# Properties predicted by machine learning for known or invented materials (not simulated directly)

Calculations on K₁₀O₃Br₄ (I4/mmm) with ML-r2SCAN+rVV10 yield an ab-plane hole mass of 1.09 m0.

Calculations on ordered K₁.₅Rb₀.₅CrO₄ (P3̄m1) with ML-DFT-r2SCAN yield an ab-plane hole mass of 7.0 m0.

With ML-DFT-r2SCAN, we obtain for Ba3GaN3 (P63/m) an ab-plane hole mass of 2.85 m0.

Calculations on Cd₂Na₂KH₇ (I4/mmm) with ML-r2SCAN+rVV10 yield an ab-plane hole mass of 0.69 m0.

With ML-r2SCAN+U, we obtain for CrSr₃Si₂O₈ (P3̄m1) an ab-plane hole mass of 7.9 m0.

Calculations on Tl₂MnC₂O₆ (R3̄m) with ML-r2SCAN+rVV10 yield an ab-plane hole mass of 3.5 m0.

Calculations on YOCl (R3̄m) with ML-r2SCAN+rVV10 yield an ab-plane hole mass of 2.41 m0.

With ML-DFT-r2SCAN, we obtain for Bi2SO6 (P42/mnm) an ab-plane hole mass of 0.91 m0.

With ML-r2SCAN+rVV10, we obtain for La₂H₂I₃Cl (P3m1) an ab-plane hole mass of 2.05 m0.

Calculations on LaMgAsTe (R3m) with ML-r2SCAN+rVV10 yield an ab-plane hole mass of 0.85 m0.

With ML-r2SCAN+rVV10, we obtain for Ba₂HgS₃ (P3̄m1) an ab-plane hole mass of 1.47 m0.

Calculations on Sr₂SF₂ (P3̄m1) with ML-DFT-r2SCAN yield an ab-plane hole mass of 1.39 m0.

With ML-r2SCAN+rVV10, we obtain for Al2TlInCuCl9 (P4mm) an ab-plane hole mass of 13.6 m0.

With ML-r2SCAN+rVV10, we obtain for ThRb₂I₂Cl₄ (I4/mmm) an ab-plane hole mass of 2.66 m0.

With ML-r2SCAN+rVV10, we obtain for In₅Tl₅Cs₂Te₁₆ (P31m) an ab-plane hole mass of 1.06 m0.

With ML-r2SCAN+rVV10, we obtain for TaCs₂TeBr₅ (I4mm) an ab-plane hole mass of 1.55 m0.